These calculated values have been blurred a little, so none is exact

{"compound": "zinc-blende AlAs", "space_group": "F-43m", "system": "O_As-V_Al pair", "method": "approximate HSE06", "remark": "v_Al can rearrange into a lower defect", "binding energy (positive if they attract) (between neutral defects) [eV]": 2.89}
{"compound": "α-GaN", "system": "substitutional C on the Ga site paired with one Al atom in place of a host Ga atom at nearest-neighbour distance", "method": "approximate HSE06", "neutral binding energy [eV]": 0.18}
{"compound": "θ-Al2O3", "system": "substitutional Hf on the Al site as a nearest neighbour of Mg substituting for Al", "method": "approximate HSE06", "binding energy (positive if they attract) (Hf_Al(-1) + Mg_Al(-1) → Hf_Al–Mg_Al(-2)) [eV]": 0.18}
{"compound": "HfZrO4", "space_group": "Pc", "system": "H atom at an interstitial site beside a missing Zr atom, an ordered alloy", "method": "approximate HSE06", "remark": "v_Zr can rearrange into a lower defect", "binding energy of the complex formed via v_Zr(-4) + H_i(+1) → v_Zr–H_i(-3) [eV]": 2.32}
{"compound": "InGaZnO4", "space_group": "P2/m", "system": "one F atom in an interstitial position directly beside an extra H atom between lattice sites, an ordered alloy", "method": "approximate HSE06", "remark": "F_i–H_i(+2) is lower with its parts further apart; the host may rearrange around F_i–H_i(+2); F_i(+1) can rearrange into a lower defect; F_i can rearrange into a lower defect", "binding energy associated with F_i(+1) + H_i(+1) → F_i–H_i(+2) [eV]": 0.28}
{"compound": "monoclinic HfO2", "system": "complex of Sn substituting for Hf and the In_Hf substitutional defect at nearest-neighbour separation", "method": "approximate HSE06", "remark": "the host may rearrange around In_Hf–Sn_Hf(+1); the host may rearrange around In_Hf(+1)", "pair binding energy at total charge +1 [eV]": 0.19}
{"compound": "bulk 2H-MoS2", "system": "Nb_Mo-Se_S complex", "method": "approximate HSE06", "E_B (neutral) [eV]": -0.38}
{"compound": "α-quartz SiO2", "system": "complex of the Hf_Si substitutional defect and N occupying one O site at nearest-neighbour separation", "method": "approximate HSE06", "binding energy (positive if they attract) (between neutral defects) [eV]": -0.53}
{"compound": "monoclinic ZrO2", "system": "vacancy left by a missing O atom and the O monovacancy on neighbouring sites", "method": "approximate HSE06", "pair binding energy (v_O(+2) + v_O(+2) → v_O–v_O(+4)) [eV]": -0.3}
{"compound": "In0.5Ga0.5As, with In and Ga in alternate (001) planes (the real alloy is mostly random)", "system": "nearest-neighbor pair of a vacant Ga site and Be replacing a Ga atom", "method": "approximate HSE06", "remark": "Be_Ga–v_Ga can rearrange into a lower defect; v_Ga can rearrange into a lower defect", "binding energy when E_F lies at the conduction band's bottom [eV]": -0.15}
{"compound": "2H-AlN", "system": "nearest-neighbor pair of a N atom at an interstitial site and a N interstitial", "method": "approximate HSE06", "binding energy of the +1 complex [eV]": 2.12}
{"compound": "β-Ga2O3", "space_group": "C2/m", "system": "nearest-neighbour pair of an empty Ga lattice site and substitutional Si on the Ga site", "method": "approximate HSE06", "remark": "the host may rearrange around Si_Ga–v_Ga(+1); Si_Ga–v_Ga can rearrange into a lower defect; v_Ga can rearrange into a lower defect", "binding energy (positive if they attract) (Si_Ga(+1) + v_Ga(0) → Si_Ga–v_Ga(+1)) [eV]": 0.77}
{"compound": "bixbyite In2O3", "system": "complex of Hf on the In site and a F interstitial", "method": "approximate HSE06", "remark": "Hf_In–F_i can rearrange into a lower defect; F_i can rearrange into a lower defect", "complex binding energy with E_F at the conduction band's bottom [eV]": 0.42}
{"compound": "rhombohedral LaAlO3", "space_group": "R-3c", "system": "complex of a N atom occupying an O site and the Al vacancy", "method": "approximate HSE06", "defect-pair binding energy for N_O(0) + v_Al(-3) → N_O–v_Al(-3) [eV]": -0.21}
{"compound": "anatase TiO2", "space_group": "I41/amd", "system": "complex of Mg at a Ti site and a H atom at an interstitial site", "method": "approximate HSE06", "remark": "the host may rearrange around Mg_Ti–H_i(+2); the host may rearrange around Mg_Ti(+1)", "reaction energy gain for Mg_Ti(+1) + H_i(+1) → Mg_Ti–H_i(+2) [eV]": 0.03}
{"compound": "silicon", "system": "Ni_i interstitial beside In replacing a Si atom", "method": "approximate HSE06", "binding energy (positive if they attract) (between neutral defects) [eV]": 0.54}
{"compound": "rutile SnO2", "system": "Al_Sn substitution paired with Ga replacing a Sn atom", "method": "approximate HSE06", "complex binding energy for total charge -1 [eV]": 0.33}
{"compound": "zinc-blende GaAs", "space_group": "F-43m", "system": "complex of substitutional C on the As sublattice and Si on the Ga site", "method": "approximate HSE06", "binding energy, neutral complex from neutral partners [eV]": 2.15}
{"compound": "4H-SiC", "system": "Sc substituting for Si adjacent to B substituting for C", "method": "approximate HSE06", "remark": "B_C–Sc_Si(+3) can rearrange into a lower defect; B_C–Sc_Si(+3) has rearranged away from the named sites; B_C–Sc_Si can rearrange into a lower defect", "fixed-charge binding energy for B_C(+1) + Sc_Si(0) + 2 h⁺ → B_C–Sc_Si(+3) [eV]": 2.01}
{"compound": "h-BN", "space_group": "P63/mmc", "system": "Al on B's site next to Be on B's site", "method": "approximate HSE06", "binding energy of the +1 complex [eV]": 0.75}
{"compound": "germanium", "system": "Ga on Ge's site next to Ga on Ge's site", "method": "approximate HSE06", "binding energy (positive if they attract) (Ga_Ge(-1) + Ga_Ge(-1) → Ga_Ge–Ga_Ge(-2)) [eV]": -0.5}
{"compound": "wurtzite ZnO", "space_group": "P63mc", "system": "lithium substituting for zinc next to sulfur at an oxygen site", "method": "approximate HSE06", "remark": "Li_Zn probably holds its hole too weakly here", "defect-pair binding energy for Li_Zn(-1) + S_O(0) → Li_Zn–S_O(-1) [eV]": 0.11}
{"compound": "Cu2O", "space_group": "Pn-3m", "system": "nearest-neighbour pair of one Na atom in place of a host Cu atom and the N-on-O substitution", "method": "approximate HSE06", "binding energy with the Fermi level at the valence band's top [eV]": -0.57}
{"compound": "SiGe, ordered as zinc blende (the real alloy is random)", "system": "complex of substitutional phosphorus on the silicon sublattice and a fluorine atom at an interstitial site", "method": "approximate HSE06", "remark": "P_Si(+1) can rearrange into a lower defect; F_i can rearrange into a lower defect", "binding energy (positive if they attract) (between neutral defects) [eV]": 1.56}